Task: estimate the ML-DFT (r2SCAN) result for SrPtGe9 in P63/mmc.
Answer: reflectance at a wavelength of 650 nm 56.7 %

Q: What does ML-DFT (r2SCAN) give for Ba3Cu4Mg4 in C2/m?
A: The reflectance at a wavelength of 650 nm is 67.2 %.

Task: estimate the ML-DFT (r2SCAN) result for La2RuZn3Ga4 in P-4m2.
Answer: reflectance at a wavelength of 650 nm 60.6 %

Q: What does ML-r2SCAN+rVV10 give for NbNi2Se3 in P21/m?
A: The reflectance at a wavelength of 650 nm is 40.0 %.

Q: What does ML-DFT (r2SCAN) give for MgTi6VC8 in R-3m?
A: The reflectance at a wavelength of 650 nm is 47.0 %.

Q: What does ML-DFT (r2SCAN) give for YPd3 in Pm-3n?
A: The reflectance at a wavelength of 650 nm is 44.2 %.

Q: What does ML-DFT (r2SCAN) give for V3Zn3N in Fd-3m?
A: The reflectance at a wavelength of 650 nm is 53.2 %.

Q: What does ML-DFT (r2SCAN) give for CaNp3Zn2 in C2/m?
A: The reflectance at a wavelength of 650 nm is 60.4 %.

Q: What does ML-DFT (r2SCAN) give for YRu in Pm-3m?
A: The reflectance at a wavelength of 650 nm is 48.1 %.

Task: estimate the ML-DFT (r2SCAN) result for Ca2RhCu3 in Cm.
Answer: reflectance at a wavelength of 650 nm 56.6 %

Q: What does ML-DFT (r2SCAN) give for Ba2Ag4In3Al in P-4m2?
A: The reflectance at a wavelength of 650 nm is 70.3 %.

Task: estimate the ML-DFT (r2SCAN) result for Ti3Mg3RhPt2 in P-62m.
Answer: reflectance at a wavelength of 650 nm 58.9 %

Task: estimate the ML-DFT (r2SCAN) result for Nb3Zn in Pm-3n.
Answer: reflectance at a wavelength of 650 nm 64.8 %

Q: What does ML-DFT (r2SCAN) give for Bi2LaO6 in P212121?
A: The reflectance at a wavelength of 650 nm is 16.3 %.

Task: estimate the ML-DFT (r2SCAN) result for Ta3WSeN4 in P21/m.
Answer: reflectance at a wavelength of 650 nm 46.1 %

Q: What does ML-DFT (r2SCAN) give for Ca2Ag2Ga3 in C2/m?
A: The reflectance at a wavelength of 650 nm is 65.0 %.

Task: estimate the ML-DFT (r2SCAN) result for TaAgAu4 in P4/mmm.
Answer: reflectance at a wavelength of 650 nm 71.5 %

Q: What does ML-DFT (r2SCAN) give for IrCuZn6 in P2/c?
A: The reflectance at a wavelength of 650 nm is 64.0 %.

Task: estimate the ML-DFT (r2SCAN) result for Y4POSe2 in P2/m.
Answer: reflectance at a wavelength of 650 nm 45.2 %

Task: estimate the ML-DFT (r2SCAN) result for CaIr6In6 in Immm.
Answer: reflectance at a wavelength of 650 nm 57.5 %

Task: estimate the ML-DFT (r2SCAN) result for Zn2Ge in P-1.
Answer: reflectance at a wavelength of 650 nm 59.6 %

Q: What does ML-DFT (r2SCAN) give for YRu4Fe2 in P42/mnm?
A: The reflectance at a wavelength of 650 nm is 65.8 %.

Q: What does ML-r2SCAN+rVV10 give for cubic antifluorite K2IrCl6?
A: The reflectance at a wavelength of 650 nm is 10.7 %.

Task: estimate the ML-DFT (r2SCAN) result for FeZn2Si in P63/mmc.
Answer: reflectance at a wavelength of 650 nm 48.0 %

Q: What does ML-DFT (r2SCAN) give for CuPd5Se8 in F-43m?
A: The reflectance at a wavelength of 650 nm is 57.4 %.

Task: estimate the ML-DFT (r2SCAN) result for ZrPd6Br5 in Cmmm.
Answer: reflectance at a wavelength of 650 nm 38.8 %

Q: What does ML-DFT (r2SCAN) give for Ca2DyMg3Al3 in P63/mcm?
A: The reflectance at a wavelength of 650 nm is 63.3 %.

Task: estimate the ML-DFT (r2SCAN) result for Cu5Ag4Ge5Pd6 in R-3m.
Answer: reflectance at a wavelength of 650 nm 64.2 %

Task: estimate the ML-DFT (r2SCAN) result for Ba3Ir4Al2 in C2/m.
Answer: reflectance at a wavelength of 650 nm 48.2 %

Task: estimate the ML-DFT (r2SCAN) result for LaMg5Cu2 in P-1.
Answer: reflectance at a wavelength of 650 nm 71.9 %

Q: What does ML-DFT (r2SCAN) give for Sr4Ga8SiGeAu6 in P-4m2?
A: The reflectance at a wavelength of 650 nm is 62.0 %.

Q: What does ML-DFT (r2SCAN) give for MgPd14Ga in P4/mmm?
A: The reflectance at a wavelength of 650 nm is 69.9 %.